compound & space group & system & method & result \\
\hline
CrIn$_3$ (100) surface & Pm$\bar{3}$m & - & ML-r²SCAN & F adsorption energy (r2SCAN) -1.10 eV \\
Y$_2$CBr (01$\bar{1}$5) surface & R$\bar{3}$m & - & ML-RPBE & DFT (RPBE) adsorption energy for N* -1.37 eV \\
spinel CuCr$_2$S$_4$ (110) surface & - & - & ML-RPBE & DFT (RPBE) adsorption energy for H* -0.27 eV \\
Sc$_2$HgCd (110) surface & Fm$\bar{3}$m & - & ML-RPBE & CO adsorption energy using the revised PBE functional of Hammer, Hansen and Nørskov -1.64 eV \\
Ti$_6$Ir$_5$Cu (201) surface & Cmmm & - & ML-r²SCAN & H adsorption energy (r2SCAN) -0.88 eV \\
CaCo$_4$N$_4$ (130) surface & I4/m & - & an ML model of the study of adsorption in HSE06 (starting from r2SCAN+rVV10's structures) & HSE06-calculated oxygen adsorption energy ΔE_O 0.53 eV \\
PdNi$_6$ (10$\bar{1}$7) surface & R$\bar{3}$m & - & an ML model of the study of adsorption in HSE06 (starting from r2SCAN's structures) & E$_{ads}$ of CO (HSE06) -1.81 eV \\
PdAl$_2$ (101) surface & Fddd & - & ML-RPBE & DFT (RPBE) adsorption energy for O* -1.50 eV \\
BaAl4VZn2 & P3m1 & (11-20) surface & ML-RPBE & DFT (RPBE) adsorption energy for C* 2.24 eV \\
LiCuGa$_2$O$_4$ (11$\bar{2}$0) surface & P$\bar{6}$m2 & - & ML-RPBE & DFT (RPBE) adsorption energy for H* 0.23 eV \\
SmScAl & I4/mmm & (332) surface & ML-RPBE & DFT (RPBE) adsorption energy for H* -0.90 eV \\
TaCo3NiTe & Cm & (31-1) surface & an ML model of the study of adsorption in HSE06 (starting from r2SCAN's structures) & E$_{ads}$ of CO (HSE06) -1.75 eV \\
Hf$_2$FeAu (102) surface & P4/mmm & - & ML-RPBE & HCOO adsorption energy using the revised PBE functional of Hammer, Hansen and Nørskov -2.98 eV \\
Sc8FeGa3 & P63mc & (10-10) surface & an ML model of the study of adsorption in HSE06 (starting from r2SCAN's structures) & HSE06-calculated oxygen adsorption energy ΔE_O -3.72 eV \\
Ni$_{14}$Ge$_5$S$_{12}$ (110) surface & Fd$\bar{3}$m & - & an ML model of the study of adsorption in HSE06+D4 (starting from r2SCAN's structures) & energy of adsorption of OH from the D4-corrected HSE06 hybrid functional -0.27 eV \\
TiNb4C4 & I4/m & (121) surface & ML-RPBE & CO adsorption energy using the revised PBE functional of Hammer, Hansen and Nørskov -2.26 eV \\